Estimates, from a fitted model

# ML-estimated work function [eV]
La0.27Sr0.73P6 is 4.21
Tb0.6Nd0.4O5.87 is 5.46
AgNdSrSe3 is 4.35
VPS4 is 5.06
Fe0.816Al0.204O2 is 6.40
MnB6 is 4.80
MnTaS3 is 4.63
Ti0.95Ta0.05C0.96 is 4.32
MgS2 is 4.83
H6Ru is 5.12
OH6NSnCl3 is 4.89
Ga0.03Pd0.97Sb is 4.79
Mn0.95Ni0.05As is 4.50
Pt0.92As0.08 is 5.70
AlCuP2Te6 is 5.12
HgAlSbTe (R3m) is 4.98
PbBi0.87Sb1.13Te4 is 5.07
Mn3P2Pt4O13 is 5.57
EuS4Ti3B2Te6 is 4.69
AuHgRbSe2 is 4.55
Sm0.56Sr0.44MnO3 is 4.85
MgPdO2 is 5.04
Ti3Te9CO26 is 5.67
V0.8P0.2 is 4.18